Output of a DFT surrogate for possibly hypothetical materials (not simulated directly)

Mn2MgSnAu2Al3 (Amm2, no. 38) by ML-DFT (r2SCAN) -> reflectance at a wavelength of 633 nm 59.9 %
Li3YAs2 (P-3m1, no. 164) by ML-DFT (r2SCAN) -> hole polaron effective mass 0.366 m₀